stannite SnCdCu₂Te₄, Cr_Sn by ML-hybrid DFT (HSE06) (remark: further charges may be stable) -> transition level below conduction band (0/-1) 0.37 eV
TaAg₇O₆ (Pc), W_Ta by ML-r2SCAN with HSE06 band edges (remark: further charges may be stable) -> transition level below conduction band (0/-1) 0.01 eV
Nb₂Cs₅As₄Cl₉ (Immm), v_As by ML-r2SCAN+rVV10 with HSE06 band edges (remark: further charges may be stable) -> transition level below conduction band (0/-1) 0.94 eV
SrS₃ (P4̄2₁m), P_S by ML-r2SCAN with HSE06 band edges (remark: further charges may be stable) -> transition level below conduction band (0/-1) 1.48 eV